Estimated by a model fitted to DFT

{"compound": "SiC", "space_group": "F-43m", "system": "O migration by the interstitial mechanism, 3C, charge -2", "method": "ML-estimated r2SCAN", "migration barrier [eV]": 2.43}
{"compound": "monoclinic HfO2", "system": "(P(Hf) + Al(Hf)) complex", "method": "ML-estimated HSE06", "binding energy E_b for Al(Hf) (q = 0) + P(Hf) (q = +1) → (Al(Hf)–P(Hf)) (q = +1) (positive means attraction) [eV]": 0.7}
{"compound": "α-Al2O3", "system": "(N(i) + H(i)) complex", "method": "ML-predicted HSE06", "binding energy E_b for H(i) (q = +1) + N(i) (q = -1) → (H(i)–N(i)) (q = 0) (positive means attraction) [eV]": 2.08}